Crystal  Space group  Method  Distance to the next valence band of its spin [eV]
Cs3ReBi2Br7Cl6  C2  ML-r2SCAN+rVV10  0.117